These calculated values have been blurred a little, so none is exact.

The approximate HSE06 data give the binding energy for neutral defects (positive = bound) for a vacancy–Sc defect pair (Va_N–Sc_Ga) in wurtzite gallium mononitride (P6₃mc) as about 0.35 eV.
The table lists the approximate HSE06 binding energy for neutral defects (positive = bound) for Sc on Al's site next to a vacancy of Al in wurtzite AlN (P63mc) (remark: Sc_Al–v_Al can rearrange into a lower defect; v_Al can rearrange into a lower defect) as about 0.1 eV.
Within approximate HSE06, the binding energy for neutral defects (positive = bound) for a H–Zr defect pair (Hᵢ–Zr_Sc) in cubic scandium sesquioxide comes to about 3.18 eV.
This section concerns La on Al's site next to interstitial H in α-Al2O3 (R-3c), whose binding energy for neutral defects (positive = bound) in approximate HSE06 is about 0.31 eV.
Result for a Mg–F defect pair (Mg_Ti–F_O) in tetragonal strontium titanium trioxide (remark: sensitive to the host's soft mode; the perfect host can distort, which the reference lacks; the host may rearrange around Mg_Ti(0)), approximate HSE06 level, binding energy for neutral defects (positive = bound): about 2.4 eV.
The predicted binding energy for neutral defects (positive = bound) for In on Si's site next to Sn on Si's site in diamond cubic Si (Fd-3m), using approximate HSE06, is 0.82 eV.
The approximate HSE06 number for the binding energy for neutral defects (positive = bound) of a F–Mg defect pair (Fᵢ–Mg_Zn) in InGaZnO₄ (indium gallium zinc oxide) (P2/m, ordered alloy structure) (remark: Mg_Zn–F_i can rearrange into a lower defect; F_i can rearrange into a lower defect) is about 0.0 eV.
For a system consisting of a Sn–C defect pair (Sn_Ga–C_O) in beta-gallium sesquioxide, the approximate HSE06 binding energy for neutral defects (positive = bound) is 1.55 eV.
Based on approximate HSE06, the binding energy for neutral defects (positive = bound) for a Hf–Ga defect pair (Hf_In–Ga_Zn) in InGaZnO₄ (indium gallium zinc oxide) (P2/m, ordered alloy structure) is estimated at about -0.30 eV.
Q: What is the approximate HSE06 binding energy for neutral defects (positive = bound) for a H–Ti defect pair (Hᵢ–Ti_Mg) in MgO (magnesium monoxide) (Fm-3m)? A: about 2.60 eV.
In this work, the binding energy for neutral defects (positive = bound) for an oxygen–beryllium divacancy (Va_O–Va_Be) in bromellite (beryllium monoxide) at the approximate HSE06 level is 7.8 eV.
Here the binding energy for neutral defects (positive = bound) for a P–N defect pair (P_Si–N_O) in zircon-type ZrSiO₄ is given by approximate HSE06 as about 4.09 eV.
The table lists the approximate HSE06 binding energy for neutral defects (positive = bound) for a F–B defect pair (F_O–B_Mg) in rock-salt magnesium monoxide (remark: B_Mg–F_O can rearrange into a lower defect) as about 2.49 eV.
